Estimated by a model fitted to DFT

{"formula": "4H-SiC", "sg": "P63mc", "case": "Ga on C's site next to O on C's site", "xc": "ML-predicted DFT-HSE06", "association energy for Ga_C[0] + O_C[+2] -> (Ga_C–O_C)[+2] (energy released on pairing) [eV]": 0.66}
{"formula": "orthorhombic HfO2", "sg": "#29", "case": "nearest-neighbor Be_Hf–Li_i pair", "xc": "ML-predicted DFT-HSE06", "association energy for Fermi level at the host's own trapped hole's level (energy released on pairing) [eV]": 1}
{"formula": "corundum (Al2O3)", "case": "nearest-neighbor Ta_Al–Cu_i pair", "xc": "ML-DFT-HSE06", "remark": "shallow levels aren't counted", "ε(+3/+2) − E_v [eV]": 4.12}
{"formula": "wurtzite GaN", "sg": "#186", "case": "nearest-neighbor N_Ga–Sn_Ga pair", "xc": "ML-DFT-HSE06", "association energy for N_Ga[+2] + Sn_Ga[+1] -> (N_Ga–Sn_Ga)[+3] (energy released on pairing) [eV]": -0.8}
{"formula": "m-ZrO2", "case": "nearest-neighbor Ba_Zr–Mo_Zr pair", "xc": "ML-predicted DFT-HSE06", "association energy for E_F at the CBM (energy released on pairing) [eV]": -0.25}